Estimated by a model fitted to DFT

Al at a Hf site next to an extra, interstitial K atom in polar orthorhombic HfO2 was studied in ML-HSE06, where its complex binding energy, Al_Hf(-1) + K_i(+1) → Al_Hf–K_i(0) equals 0.94 eV.

A nearest-neighbor pair of Se substituting for Si and P at a Si site in 4H-SiC was studied in surrogate HSE06, where its association energy for P_Si(+1) + Se_Si(+2) → P_Si–Se_Si(+3) equals -0.97 eV.